Estimated by a model fitted to DFT

compound, case, functional, result
diamond-cubic Ge, As on Ge's site next to interstitial Li, ML-HSE06, complex binding energy with E_F at mid-gap -0.33 eV
zinc-blende GaSb, complex of Fe at an interstitial site and Cl at a site normally held by Sb at nearest-neighbour separation, ML-estimated HSE06, binding energy (positive if they attract) (Cl_Sb(+1) + Fe_i(0) → Cl_Sb–Fe_i(+1)) 0.35 eV